Estimated by a model fitted to DFT

- hexagonal La2O3 (P-3m1), Mg on La's site next to interstitial vanadium (V, which isn't a vacancy): surrogate HSE06 binding energy (positive if they attract) (Mg_La(-1) + vanadium_i(+2) → Mg_La–vanadium_i(+1)) 1.05 eV
- 2H-WSe$_{2}$, complex of nickel replacing tungsten and a sodium interstitial: surrogate HSE06 binding energy (positive if they attract) (Ni_W(-2) + Na_i(+1) → Ni_W–Na_i(-1)) 0.85 eV
- zircon-type HfSiO$_{4}$, complex of selenium replacing oxygen and zinc replacing hafnium: surrogate HSE06 binding energy (positive if they attract) (Se_O(+2) + Zn_Hf(-2) → Se_O–Zn_Hf(0)) 3.03 eV
- Si, complex of a nitrogen interstitial and interstitial silicon: surrogate HSE06 binding energy (positive if they attract) (Fermi level at the conduction band's bottom) 2.75 eV
- ZrSiO$_{4}$ (I4$_{1}$/amd), complex of molybdenum replacing zirconium and yttrium replacing zirconium: ML-predicted HSE06 binding energy (positive if they attract) (Fermi level at the valence band's top) 0.25 eV
- InGaZnO$_{4}$ (P2/m), complex of calcium replacing indium and tin replacing indium, ordered alloy: ML-estimated HSE06 binding energy (positive if they attract) (Fermi level at mid-gap) 0.4 eV
- tetragonal SrTiO$_{3}$ (I4/mcm), complex of beryllium replacing strontium and yttrium replacing strontium: estimated HSE06 binding energy (positive if they attract) (Be_Sr(+1) + Y_Sr(+1) → Be_Sr–Y_Sr(+2)) -0.11 eV
- 2H-MoS2 (P63/mmc), Hf on Mo's site next to interstitial Cr: surrogate HSE06 binding energy (positive if they attract) (Hf_Mo(-2) + Cr_i(+2) → Hf_Mo–Cr_i(0)) 2.01 eV
- HfZrO$_{4}$ (Pc), complex of gallium replacing oxygen and germanium replacing zirconium, ordered alloy: ML-estimated HSE06 binding energy (positive if they attract) (Fermi level at the conduction band's bottom) -1.03 eV
- MgO, complex of arsenic replacing magnesium and a hydrogen interstitial: ML-HSE06 binding energy (positive if they attract) (As_Mg(+3) + H_i(+1) → As_Mg–H_i(+4)) -0.93 eV
- rutile SnO2 (P42/mnm), Cl on O's site next to interstitial Sn: surrogate HSE06 binding energy (positive if they attract) (between neutral defects) -0.4 eV
- α-Al$_{2}$O$_{3}$, complex of strontium replacing aluminum and an aluminum vacancy: estimated HSE06 binding energy (positive if they attract) (Fermi level at the conduction band's bottom) -0.49 eV
- ZnTe, complex of boron replacing zinc and nitrogen replacing tellurium: ML-HSE06 binding energy (positive if they attract) (between neutral defects) 2.55 eV
- 4H-SiC (P6$_{3}$mc), complex of chlorine replacing silicon and fluorine replacing carbon: ML-estimated HSE06 binding energy (positive if they attract) (Cl_Si(+1) + F_C(+1) → Cl_Si–F_C(+2)) 2.29 eV
- monoclinic Ga$_{2}$O$_{3}$, complex of barium replacing gallium and a fluorine interstitial: ML-predicted HSE06 binding energy (positive if they attract) (Fermi level at the host's own trapped hole's level) 0.88 eV
- diamond (C), complex of substitutional chlorine and substitutional zinc: surrogate HSE06 binding energy (positive if they attract) (Cl_C(+1) + Zn_C(-1) → Cl_C–Zn_C(0)) 5.18 eV